Estimates, from a fitted model

Columns: ML-estimated c-axis lattice constant [Å]; ML-estimated formation enthalpy [eV/atom]; ML-estimated volume per atom [Å³/atom]
Co₃Ge₂S₁.₉Se₀.₁ [#166], 13.44 -0.37 13.87
LiTiPO [#129], 9.85 -1.93 13.49
Na2Co0.41Ni1.59TeO6 [P63/mcm], 12.61 -1.54 11.54
Cs₆InO₄Cl [#186], 9.49 -1.62 29.2
LaH₃C₃O₆ [#160], 7.34 -1.58 10.46
Ag2Sb4O11 [R-3c], 11.72 -1.33 12.89
KLiNdNbO5 [P4/nmm], 8.92 -2.99 13.91
Pb₀.₃Bi₀.₇ [#194], 7.87 -0.03 32.1
Tb₂MnGa₄Ge₂ [#139], 18.00 -0.58 18.98
Sr₂GdNbO₆ [#87], 8.95 -3.37 14.23
Sm₂O₂TeN₂ [#164], 10.82 -2.13 17.13
Pd₀.₂₅Pt₄.₇₅InAs [#123], 7.19 -0.37 15.97
Y₃CoInS₇ [#173], 6.63 -1.70 21.2
LaRh₂Si₂ [#139], 10.42 -1.06 17.35
YTlS₂ [#194], 20.12 -1.70 25.7
BaAg₄Sb₂ [#166], 21.46 -0.34 24.4